These calculated values have been blurred a little, so none is exact

HfZrO4 [Pc], Sr-on-Hf substitution immediately neighbouring the C-on-O substitution, an ordered alloy; approximate HSE06; binding energy (positive if they attract) (C_O(+1) + Sr_Hf(-2) → C_O–Sr_Hf(-1)) 1.07 eV
diamond cubic Si [Fd-3m], Ga on Si's site next to interstitial Mn; approximate HSE06; complex binding energy, Ga_Si(-1) + Mn_i(+2) → Ga_Si–Mn_i(+1) 1.35 eV